orthorhombic In4Sn3Te13Pb4 (space group P2_12_12_1) (300 K) was studied in ML-r²SCAN, where its isochoric heat capacity equals 1.18 MJ/(m³ K).
Within ML-r²SCAN, Ba3La2N4 (space group P212121) (at 300 K) is found to have an isochoric heat capacity of 1.62 MJ/(m³ K).
Within ML-r²SCAN, tetragonal Hf2Pt2AlSb (space group I-42d) (300 K) is found to have an isochoric heat capacity of 1.93 MJ/(m³ K).
Within ML-r²SCAN, triclinic Na4GeO4 (space group P-1) (300 K) is found to have an isochoric heat capacity of 2.51 MJ/(m³ K).
monoclinic Bi2NiSnO6 (space group P2_1/c) (300 K) was studied in ML-r2SCAN+U, where its isochoric heat capacity equals 2.76 MJ/(m³ K).
Within ML-r2SCAN+U, CuCoGaO4 (space group P4122) (at 300 K) is found to have an isochoric heat capacity of 3.10 MJ/(m³ K).
β-BiF3 (300 K) was studied in ML-r²SCAN, where its isochoric heat capacity equals 2.76 MJ/(m³ K).
tetragonal LiBSe2 (space group I-42d) (300 K) was studied in ML-r²SCAN, where its isochoric heat capacity equals 1.91 MJ/(m³ K).
Within ML-r²SCAN, orthorhombic CaMgS2 (space group Pmmn) (300 K) is found to have an isochoric heat capacity of 1.86 MJ/(m³ K).
monoclinic SrSc2Hf4S12 (space group C2/m) (300 K) was studied in ML-r2SCAN+rVV10, where its isochoric heat capacity equals 1.51 MJ/(m³ K).
Within ML-r2SCAN+U, rhombohedral Mn10Al6B4O35 (space group R3) (300 K) is found to have an isochoric heat capacity of 2.80 MJ/(m³ K).
Within ML-r2SCAN+rVV10, orthorhombic ordered Sr0.75Ba0.25S (space group Cmmm) (300 K) is found to have an isochoric heat capacity of 1.37 MJ/(m³ K).